Surrogate-model predictions

According to estimated r²SCAN+rVV10, a ScAl3(110) (Pm-3m)/Cu3Ge(100) (Pmmn) stack has a work of separation of 2.48 J/m².

At the estimated r²SCAN+rVV10 level, Pm-3m RbMnF3(100) on P63/mmc MoTe2(0001) shows a work of separation of 0.35 J/m².

According to estimated r²SCAN+rVV10, Al3Sc(111) on NiGe(111) (MnP structure) (remark: this method has passed no lab check, and failed one on pairs that react) has a work of separation of 2.36 J/m².

According to estimated r²SCAN+rVV10, an Ir3Si4(100) (Pnma)/PaAs(100) (Fm-3m) stack has a work of separation of 2.22 J/m².

At the estimated r²SCAN+rVV10 level, a TaB2(10-11) (P6/mmm)/Cd(10-10) (P63/mmc) stack shows a work of separation of 1.59 J/m².

According to estimated r²SCAN+rVV10, a HfIr3(111) (Pm-3m)/GaGeTe(0001) (R-3m) stack (remark: this method failed a lab check: work of separation) has a work of separation of 1.22 J/m².

At the estimated r²SCAN+rVV10 level, a ZrSiS(001) (P4/nmm)/Rh(111) (Fm-3m) stack shows a work of separation of 2.13 J/m².

According to estimated r²SCAN+rVV10, an Al(100) (Fm-3m)/Ti5Si3(10-10) (P63/mcm) stack has a work of separation of 3.49 J/m².

According to estimated r²SCAN+rVV10, a WSi2(001) (I4/mmm)/MnTe(10-12) (P63/mmc) stack (remark: this method failed a lab check: work of separation) has a work of separation of 1.27 J/m².

According to estimated r²SCAN+rVV10, a Ti3B4(001) (Immm)/AuSn(10-11) (P63/mmc) stack has a work of separation of 3.04 J/m².

At the estimated r²SCAN+rVV10 level, Fm-3m Ag(111) on P63/mmc NbSe2(0001) shows a work of separation of 1.17 J/m².

According to estimated r²SCAN+rVV10, a Co(100) (Fm-3m)/ZrRu(111) (Pm-3m) stack has a work of separation of 4.06 J/m².

According to estimated r²SCAN+rVV10, an YGe3(010) (Cmcm)/ScPd3(100) (Pm-3m) stack has a work of separation of 3.95 J/m².

At the estimated r²SCAN+rVV10 level, Pmmn RuB2(100) on P213 RhSi(110) shows a work of separation of 2.99 J/m².

According to estimated r²SCAN+rVV10, an InGaSb2(100) (P-4m2) [zincblende (110)]/LiBr(110) (Fm-3m) stack has a work of separation of 0.22 J/m².

According to estimated r²SCAN+rVV10, a PdAs2(110) (Pa-3)/CrO2(110) (P42/mnm) stack has a work of separation of 1.21 J/m².

At the estimated r²SCAN+rVV10 level, a Sr(10-10) (P63/mmc)/C(0001) (P63/mmc) stack shows a work of separation of 0.83 J/m².

At the estimated r²SCAN+rVV10 level, a GaP(110) (F-43m)/BaAu2O4(112) (I41/a) stack shows a work of separation of 2.4 J/m².

According to estimated r²SCAN+rVV10, a GeTe(110) (Fm-3m)/As2S3(010) (P21/c) stack has a work of separation of 0.34 J/m².

At the estimated r²SCAN+rVV10 level, a Sm(0001) (P63/mmc)/La2O2Te(101) (I4/mmm) stack (remark: this method failed a lab check: work of separation) shows a work of separation of 1.08 J/m².

According to estimated r²SCAN+rVV10, a ZrB2(10-11) (P6/mmm)/ScBO3(10-14) (R-3c) stack (remark: this method failed a lab check: work of separation) has a work of separation of 1.21 J/m².

According to estimated r²SCAN+rVV10, a Sr3SnO(100) (Pm-3m)/W(110) (Im-3m) stack has a work of separation of 2.08 J/m².

At the estimated r²SCAN+rVV10 level, a ZnSiAs2(110) (I-42d)/Cu2SnS3(010) (Cc) stack shows a work of separation of 1.65 J/m².

According to estimated r²SCAN+rVV10, a CuAu(101) (P4/mmm)/Sr3P4(100) (Fdd2) stack (remark: this method failed a lab check: work of separation) has a work of separation of 1.64 J/m².